# Properties predicted by machine learning (not first-principles results)

triclinic KLi3Al4O8 (P-1), temp. 300 K | ML-r2SCAN | phonon thermal conductivity of the isotopically pure crystal: 4.4 W/(m K)
cubic Co6SnO8 (Fm-3m) | ML-r2SCAN | formation energy from the elements: -1.27 eV atom⁻¹
Zn (P63/mmc), dilute Zr solute | ML-r2SCAN | ΔH_sol (elemental solute reference): -0.40 eV
Ta-doped SiO2 glass (24 cation % Ta) | ML-r2SCAN (remark: a learned potential made the glass) | estimated Eg (with band tails): 4.26 eV
PbCa2Ta2O9 (Cmc21) | ML-HSE06 | electronic dielectric constant: 4.39
BaF2(110) [Fm-3m]/GaAs(110) [F-43m], fit 3 | ML-r2SCAN+rVV10 (remark: this method failed a lab check) | ideal work of separation: 0.60 J/m2
monoclinic VNbO5 (Cc) | ML-r2SCANh | static εr: 27.8
amorphous Ta53La24Sb23 oxynitride with 16% N | ML-r2SCAN (remark: a learned potential made the glass) | per-atom formation energy: -2.58 eV atom⁻¹
InGaP2(100) [P-4m2] [zincblende (110)]/As2Te3(100) [C2/m] heterojunction | ML-r2SCAN+rVV10 with HSE06 band edges | valence band step from the substrate to the film: -0.12 eV
Ta(110)/single-layer GaTe contact | ML-r2SCAN+rVV10 | work per unit area to rigidly separate the interface: 1.58 J/m2
Ag(111) on top of YF3(111) (β-YF3 type) | ML-r2SCAN+rVV10 with HSE06 band edges | barrier height ΦBn: 4.26 eV
In0.25Ga0.75As0.3125Sb0.6875/Ga0.125In0.875As heterojunction, coherently strained to (001)-oriented In0.375Al0.625As | ML-HSE06+SOC (remark: this method failed a lab check) | conduction band step from the first layer to the second layer: -0.66 eV
rhombohedral Ca2RhZn3 (0001) surface (R-3m) | ML-r2SCAN | specific surface energy: 0.95 J/m2
BaTe(100) [Fm-3m] covered by Co(0001) [P63/mmc] | ML-r2SCAN+rVV10 with HSE06 band edges (remark: this method failed a lab check) | barrier height ΦBn: 0.26 eV
rhombohedral Mg4B6O12Te (R3m) | ML-r2SCAN+U | estimated band-gap energy: 5.10 eV
Y5Sn2Sb2 (Cmce) | ML-r2SCAN+rVV10 | formation energy from the elements: -1.10 eV atom⁻¹